Surrogate-model predictions

When B on Zr's site next to Ba on Zr's site in m-ZrO2 is calculated with estimated HSE06 (remark: shallow levels aren't counted), the -1/-3 charge-state transition energy above the VBM is 2.25 eV. We ran surrogate HSE06 on the As_Te-Ca_Cd pair in cubic CdTe (remark: shallow levels aren't counted) and found that its position of the +1/-1 level above the VBM is 0.27 eV.